By comparison, the ML-estimated refractive index of Cs4CoBi2Br12 is 1.98.